Estimates for ideal, clean interfaces

Formula; Theory; Remark; Work of separation [J/m²]
Fm-3m CaF2(110) on Pnma GdAlO3(001); ML-r²SCAN+rVV10; -; 1.55
Au(111) on a TiAl-terminated Ti3AlN(001) (antiperovskite type) substrate; ML-r²SCAN+rVV10; this method has passed no lab check, and failed one on pairs that react; 2.97
Pt(111) (Fm-3m)/CdS(0001)A (P6_3mc); ML-r²SCAN+rVV10; this method failed a lab check: work of separation; 1.81
PtCoO2(11-20) (R-3m)/Ti2O(10-10) (P-3m1); ML-r²SCAN+rVV10; -; 5.04
ZrNi3(10-11) (P6_3/mmc)/In(101) (I4/mmm); ML-r²SCAN+rVV10; -; 3.2
HfSiS(001) (P4/nmm)/SrRuO3(010) (Pnma); ML-r²SCAN+rVV10; -; 0.75
Er(10-10) (P6_3/mmc)/TiAl(001) (P4/mmm); ML-r²SCAN+rVV10; -; 3.14
TiO(20-1) (C2/m)/K2O(111) (Fm-3m); ML-r²SCAN+rVV10; this method failed a lab check: work of separation; 1.39
Pnma Pd3B(001) on Fm-3m Ag(111); ML-r²SCAN+rVV10; -; 2.4
GeS(100) (Pnma)/Ag2BaS2(0001) (P-3m1); ML-r²SCAN+rVV10; -; 0.65
CaAg(001) (Cmcm)/SrTa2O6(100) (Pnma); ML-r²SCAN+rVV10; this method failed a lab check: work of separation; 1.47
Pm-3m VTc(110) on Pa-3 CuS2(110); ML-r²SCAN+rVV10; -; 3.5
P41212 SiO2(100) on R-3m B(11-20); ML-r²SCAN+rVV10; -; 3.02
Ti3AlN(110) (Pm-3m)/TiRe(100) (Pm-3m); ML-r²SCAN+rVV10; -; 5.92
NdOBr(001) (P4/nmm)/CdS(10-10) (P6_3mc); ML-r²SCAN+rVV10; -; 0.28
NbRh3(111) (Pm-3m)/YIr2(111) (Fd-3m); ML-r²SCAN+rVV10; -; 4.23
NbGe2(10-10) (P6_222)/TaSi2(10-10) (P6_422); ML-r²SCAN+rVV10; -; 4
BAs(110) (F-43m)/InTaO4(010) (P2/c); ML-r²SCAN+rVV10; -; 1.5
PdCoO2(01-12) (R-3m)/LaLuO3(100) (Pnma); ML-r²SCAN+rVV10; this method failed a lab check: work of separation; 1.4
Nb2Se3(10-1) (P2_1/m)/SrMoO4(101) (I4_1/a); ML-r²SCAN+rVV10; this method failed a lab check: work of separation; 0.48
TaB2(10-11) (P6/mmm)/BaPd(010) (Cmcm); ML-r²SCAN+rVV10; -; 1.47
Ba(110) on a MgB-terminated MgB2(10−14) (aluminium diboride type) substrate; ML-r²SCAN+rVV10; this method has passed no lab check, and failed one on pairs that react; 1.57
AlTi4N3(0001) (P6_3/mmc)/Ag2SeO4(001) (Fddd); ML-r²SCAN+rVV10; this method failed a lab check: work of separation; 5.96
V(110) on TiC(001) (rock salt structure); ML-r²SCAN+rVV10; this method has passed no lab check, and failed one on pairs that react; 4.33
NiAs(10-11) (P6_3/mmc)/NiTe2(0001) (P-3m1); ML-r²SCAN+rVV10; -; 1.28
Hf5Si3(10-10) (P6_3/mcm)/La2Si2O7(011) (P2_1/c); ML-r²SCAN+rVV10; this method failed a lab check: work of separation; 1.67
Na(110) (Im-3m)/Nb3Te(110) (Pm-3n); ML-r²SCAN+rVV10; -; 1.1
MgGeP2(110) (I-42d)/MgSiAs2(110) (I-42d); ML-r²SCAN+rVV10; -; 1.7
V(110) on ZnF2(110) (rutile structure); ML-r²SCAN+rVV10; this method failed a lab check: a work of adhesion's change between two substrates; 1.64
Pt6Si5(001) (P2_1/m)/Ag(100) (Fm-3m); ML-r²SCAN+rVV10; -; 2.35
Au(001) on a TiSi2(010) (C49 structure) substrate; ML-r²SCAN+rVV10; this method has passed no lab check, and failed one on pairs that react; 2.84
CrB(010) (Cmcm)/InP(100) (F-43m); ML-r²SCAN+rVV10; this method failed a lab check: work of separation; 3.29